# Estimates from a network trained on simulations for known or invented materials

SbIF2 [#31] by ML-HSE06 => predicted band gap 3.13 eV
AlSc2Cu3O6 [#182] by ML-r²SCAN+U => predicted band gap 2.77 eV
NiBe2O3 [#131] by ML-HSE06, on the structure from r²SCAN => HSE06 electronic dielectric constant 3.81
Au4Sr3Si4 [#71], (010) surface plane by ML-r²SCAN => vacuum work function 3.65 eV
ThSe [P4/nmm], (100) surface by ML-r²SCAN+rVV10 => vacuum work function 2.73 eV
FeIr on amorphous HfSiO4 by ML-r²SCAN (remark: a learned potential made the glass; this method failed a lab check) => EWF 4.84 eV
InTlLa2O6 [#14], In/Tl site exchange, charge: 0 by ML-r²SCAN => site-exchange energy for two neighboring atoms -0.10 eV
Ge8Te7S [#160], Ge/Te site exchange, charge: 0 by ML-r²SCAN+rVV10 => site-exchange energy for two neighboring atoms 1.24 eV
Nb2AlC on Si(001), with segregated Se by ML-r²SCAN with HSE06 band edges (remark: this method failed a lab check) => electron barrier height 0.25 eV
Ga6Mn5Ta2Tm6 [#25], (100) surface plane by ML-GGA-PBEsol => γ_surf 1.74 J/m^2
ZnP2 [#33], substitutional O impurity at the P site, in the growth limit that most favours this defect by ML-r²SCAN with HSE06 band edges (remark: further charges may be stable) => formation energy (EF = Eg/2) 2.39 eV
Mg8Hg3ReTe12 [P1], (010) surface by ML-r²SCAN+rVV10 => ionization potential 5.24 eV
PtGa [P4/nmm] by ML-LDA => bulk modulus K 188 GPa
AgMo on top of a-ZrO2 by ML-r²SCAN (remark: a learned potential made the glass) => ideal work of separation with unrelaxed surfaces 0.86 J/m^2
LaInO3(001) (orthorhombic perovskite structure) covered by CuPd(110) by ML-r²SCAN+rVV10 with HSE06 band edges => electron barrier height 1.98 eV
Zn3Au4Cr [#166] by ML-GGA-PBEsol => elastic shear modulus 25.0 GPa